Estimates for ideal, clean interfaces

{"compound": "orthorhombic VB(010) on a hexagonal YB₂(10-11) substrate", "method": "ML-estimated r²SCAN+rVV10", "W_sep [J m⁻²]": 3.9}
{"compound": "post-perovskite CaPtO₃(010) on a tetragonal SnO₂(100) substrate", "method": "ML-estimated r²SCAN+rVV10", "W_sep [J m⁻²]": 1.6}
{"compound": "tetragonal Hf₃Ge₂(100) on a cubic RbF(100) substrate", "method": "ML-estimated r²SCAN+rVV10", "remark": "this method failed a lab check: work of separation", "W_sep [J m⁻²]": 0.9}
{"compound": "α-CdP₂(100) on a monoclinic ScTaO₄(110) substrate", "method": "ML-estimated r²SCAN+rVV10", "W_sep [J m⁻²]": 0.5}